According to ML-r2SCAN+rVV10 with HSE06 band edges, the As(01-12)/1L phosphorene contact (remark: this method failed a lab check) has a barrier height ΦBn of 0.61 eV.
According to ML-r2SCAN+rVV10 with HSE06 band edges, the Pd(111)/1L ZrS₂ contact (remark: this method failed a lab check) has a barrier height ΦBn of 0.62 eV.
At the ML-r2SCAN+rVV10 with HSE06 band edges level, the Cd(0001)/1L h-BN contact (remark: this method failed a lab check) shows a barrier height ΦBn of 2.42 eV.
At the ML-r2SCAN+rVV10 with HSE06 band edges level, monolayer GaTe on Rh(110) (remark: this method failed a lab check) shows a barrier height ΦBn of 0.86 eV.
At the ML-r2SCAN+rVV10 with HSE06 band edges level, the ZrSiTe/1L GaSe contact (remark: this method failed a lab check) shows a barrier height ΦBn of 1.56 eV.
At the ML-r2SCAN+rVV10 with HSE06 band edges level, the Ru(0001)/1L α-In₂Se₃ (octahedral In down) contact (remark: this method failed a lab check) shows a barrier height ΦBn of -0.34 eV.
At the ML-r2SCAN+rVV10 with HSE06 band edges level, monolayer BiOCl on Pt(100) (remark: this method failed a lab check) shows a barrier height ΦBn of 0.16 eV.
At the ML-r2SCAN+rVV10 with HSE06 band edges level, the VTe₂/1L WSSe (Se side down) contact (remark: this method failed a lab check) shows a barrier height ΦBn of 1.49 eV.
According to ML-r2SCAN+rVV10 with HSE06 band edges, the CoSi₂(111)/1L BiOCl contact (remark: this method failed a lab check) has a barrier height ΦBn of 0.24 eV.
According to ML-r2SCAN+rVV10 with HSE06 band edges, the Ti(0001)/1L ZrSe₂ contact (remark: this method failed a lab check) has a barrier height ΦBn of 0.43 eV.
According to ML-r2SCAN+rVV10 with HSE06 band edges, the Al(110)/1L ZrS₃ contact (remark: this method failed a lab check) has a barrier height ΦBn of 0.09 eV.
At the ML-r2SCAN+rVV10 with HSE06 band edges level, monolayer antimonene on Ir(110) (remark: this method failed a lab check) shows a barrier height ΦBn of 0.96 eV.